Estimated by a model fitted to DFT

hafnium zirconate (#7), substitutional aluminum on the zirconium site adjacent to substitutional iodine on the oxygen site (Al(Zr)–I(O)), ordered arrangement of the alloy atoms / ML-estimated HSE06 / binding energy Eb (Al(Zr)⁻¹ + I(O)⁺¹ ⇌ (Al(Zr)-I(O))⁰, > 0 is attractive): 1.56 eV
indium gallium zinc oxide (#10), substitutional sodium on the zinc site adjacent to substitutional phosphorus on the gallium site (Na(Zn)–P(Ga)), ordered arrangement of the alloy atoms / surrogate HSE06 / binding energy Eb (Na(Zn)⁻¹ + P(Ga)⁺² ⇌ (Na(Zn)-P(Ga))⁺¹, > 0 is attractive): 0.95 eV
ZnS (F-43m), Ge migration by the vacancy mechanism, zinc-blende, on Zn's site, paired with a vacancy of Zn, charge -2 / estimated r2SCAN / migration barrier: 1.58 eV
4H-carborundum (#186), substitutional calcium on the carbon site adjacent to substitutional scandium on the silicon site (Ca(C)–Sc(Si)) / ML-HSE06 / binding energy Eb (Ca(C)⁰ + Sc(Si)⁻¹ ⇌ (Ca(C)-Sc(Si))⁻¹, > 0 is attractive): 1.05 eV
alpha-Al2O3 (R-3c), Br on O's site next to C on Al's site / ML-HSE06 / binding energy Eb (Br(O)⁺² + C(Al)⁺² ⇌ (Br(O)-C(Al))⁺⁴, > 0 is attractive): 0.44 eV
CuAu-I ordered InGaAs2 (P-4m2), Na on Ga's site next to interstitial Cu, an ordered alloy / ML-predicted HSE06 / binding energy Eb (Na(Ga)⁻² + Cu(i)⁺¹ ⇌ (Na(Ga)-Cu(i))⁻¹, > 0 is attractive): 0.87 eV
o-hafnium dioxide (#29), substitutional bromine on the oxygen site adjacent to substitutional manganese on the hafnium site (Br(O)–Mn(Hf)) / ML-HSE06 (remark: shallow levels aren't counted) / (+1/0) CTL above the VBM: 1.81 eV
cuprite (dicopper oxide), native copper interstitial adjacent to vanadium in an interstitial position / ML-HSE06 (remark: shallow levels aren't counted) / (+1/0) CTL above the VBM: 1.54 eV
tetragonal germanium oxide, substitutional fluorine on the oxygen site adjacent to substitutional lutetium on the germanium site (F(O)–Lu(Ge)) / ML-estimated HSE06 / binding energy Eb (F(O)⁺¹ + Lu(Ge)⁻¹ ⇌ (F(O)-Lu(Ge))⁰, > 0 is attractive): 0.86 eV
TaN (P-6m2), Te migration by the vacancy mechanism, WC-type, on Ta's site, paired with a vacancy of Ta / ML-predicted r2SCAN / migration barrier: 3.91 eV
titania (#136), cobalt hopping between interstitial positions, rutile, singly positive / ML-HSE06 / migration barrier: 0.88 eV
elemental silicon, hydrogen in an interstitial position adjacent to sodium in an interstitial position (H(i)–Na(i)) / surrogate HSE06 / binding energy Eb (H(i)⁻¹ + Na(i)⁺¹ ⇌ (H(i)-Na(i))⁰, > 0 is attractive): 1 eV
LaAlO3 (R-3c), Pt migration by the interstitial mechanism, rhombohedral, charge 0 / estimated HSE06 / migration barrier: 1.41 eV
gallium(III) nitride, copper in an interstitial position adjacent to fluorine in an interstitial position (Cu(i)–F(i)) / ML-estimated HSE06 / binding energy Eb (Cu(i)⁺¹ + F(i)⁺¹ ⇌ (Cu(i)-F(i))⁺², > 0 is attractive): 0.51 eV
monoclinic ZrO2 (P21/c), Sr on Zr's site next to interstitial O / surrogate HSE06 / binding energy Eb (Fermi level at the host's own trapped hole's level, > 0 is attractive): 0.2 eV
zinc-blende SiGe, substitutional gold on the germanium site adjacent to substitutional nickel on the silicon site (Au(Ge)–Ni(Si)), ordered arrangement of the alloy atoms / surrogate HSE06 / binding energy Eb (neutral pair from neutral constituents, > 0 is attractive): 1.04 eV
tantalum monocarbide (#225), fluorine hopping between interstitial positions, rock-salt / surrogate r2SCAN / migration barrier: 1.43 eV
trisilicon tetranitride (#176), nitrogen-vacancy-assisted migration of nitrogen-site carbon, β-phase, doubly positive / estimated HSE06 / migration barrier: 4.04 eV
diamond (carbon), substitutional aluminum atom adjacent to copper in an interstitial position (Al(C)–Cu(i)) / ML-estimated HSE06 (remark: shallow levels aren't counted) / (+1/0) CTL above the VBM: 0.36 eV
zinc telluride, substitutional carbon on the zinc site adjacent to substitutional manganese on the zinc site (C(Zn)–Mn(Zn)) / ML-HSE06 (remark: shallow levels aren't counted) / (+1/0) CTL above the VBM: 0.84 eV
2H-MoS2 (P63/mmc), N on S's site next to Si on Mo's site / estimated HSE06 / binding energy Eb (N(S)⁻¹ + Si(Mo)⁻² ⇌ (N(S)-Si(Mo))⁻³, > 0 is attractive): -0.83 eV
MgO (Fm-3m), Al on Mg's site next to Zr on Mg's site / ML-estimated HSE06 (remark: shallow levels aren't counted) / (+3/+2) CTL above the VBM: 4.35 eV
gallium(III) phosphide, substitutional oxygen on the phosphorus site adjacent to chlorine in an interstitial position (O(P)–Cl(i)) / ML-HSE06 / binding energy Eb (O(P)⁺¹ + Cl(i)⁻¹ ⇌ (O(P)-Cl(i))⁰, > 0 is attractive): 1.91 eV
germanium, substitutional boron atom adjacent to fluorine in an interstitial position (B(Ge)–F(i)) / ML-estimated HSE06 / binding energy Eb (B(Ge)⁻¹ + F(i)⁺¹ ⇌ (B(Ge)-F(i))⁰, > 0 is attractive): 0.72 eV
aluminium nitride, substitutional zinc on the aluminum site adjacent to manganese in an interstitial position (Zn(Al)–Mn(i)) / ML-estimated HSE06 / binding energy Eb (EF at the VBM, > 0 is attractive): 1.56 eV
yttrium oxide fluoride (#166), palladium hopping between interstitial positions, rhombohedral, net charge 0 / ML-HSE06 / migration barrier: 1.32 eV
α-quartz silicon dioxide (#154), substitutional selenium on the oxygen site adjacent to an oxygen vacancy (Se(O)–V(O)) / surrogate HSE06 / binding energy Eb (neutral pair from neutral constituents, > 0 is attractive): 0.64 eV
indium(III) phosphide, substitutional carbon on the phosphorus site adjacent to oxygen in an interstitial position (C(P)–O(i)) / surrogate HSE06 (remark: shallow levels aren't counted) / (+2/−1) CTL below the CBM: 1.25 eV
hafnium orthosilicate (#141), substitutional beryllium on the hafnium site adjacent to substitutional lutetium on the silicon site (Be(Hf)–Lu(Si)) / ML-estimated HSE06 / binding energy Eb (neutral pair from neutral constituents, > 0 is attractive): 2.37 eV
tungsten disulphide (#194), arsenic hopping between interstitial positions, bulk 2H, singly positive / ML-r2SCAN / migration barrier: 0.83 eV
hexagonal La2O3 (P-3m1), Mg on La's site next to Nb on La's site / ML-HSE06 (remark: shallow levels aren't counted) / (−1/−2) CTL above the VBM: 5.05 eV
sinoite (disilicon dinitride oxide), oxygen-on-nitrogen antisite defect adjacent to substitutional scandium on the silicon site (O(N)–Sc(Si)) / ML-estimated HSE06 / binding energy Eb (EF at the CBM, > 0 is attractive): -0.71 eV